These notes report only estimates from a machine-learned model of what the named methods would give, not calculations or measurements. Some random noise has been added.

With the estimated r2SCAN functional, the work of separation (relaxed separated slabs minus the joined interface, per unit area, with the impurity on its preferred side) for Ga(010) on bixbyite-type Y2O3(110) with C at a dose of 8.8e14 cm^-2 where the two meet (remark: not checked against measurements) works out to 0.67 J/m².
In this work, the solute segregation energy (energy with the dopant at its preferred interface site less that with it in the semiconductor) for the TiB/Si(110) interface with an interstitial Au atom (remark: an idealized interface) at the estimated r2SCAN level is -2.5 eV.
For an interstitial Zn atom paired with a single Re atom replacing Si at nearest-neighbour distance in β-Si3N4, the binding energy (separated minus paired, all defects neutral) at the estimated HSE06 level of theory is 4.3 eV.
For a film of Ag(001) on SrMoO3(110) (cubic perovskite structure) with 9.8e14 Cr atoms per square centimetre at the interface (remark: this method has passed no lab check, and failed one on pairs that react), the relaxed adhesion energy (work per area to split the interface, minimized over which surface keeps the impurity) at the estimated r2SCAN+rVV10 level of theory is 2.1 J/m².
The table lists the estimated HSE06 binding energy (energy released when two neutral defects form a neutral pair) for the nearest-neighbour pair of a single Ba atom replacing Si and As substituting for Si in SiGe as about 1.2 eV.
